Predictions of a model fitted to DFT for materials that may not exist (not calculations)

AgTiTeS6 [P-31c] by ML-r²SCAN → vibrational Helmholtz free energy at 50 K 35 meV atom⁻¹
Li3VO4 [P2/c] by ML-r²SCAN+U → vibrational Helmholtz free energy at 600 K -13 meV atom⁻¹
hexagonal HgReI₆ [P6₃mc, #186] by ML-r²SCAN+rVV10 → energy gain of the FM state over the most stable alternative spin configuration -27 meV per magnetic atom
orthorhombic La₂GaBi₅ [Cmmm, #65] by ML-r²SCAN+rVV10 → largest intraband plasma frequency 5.6 eV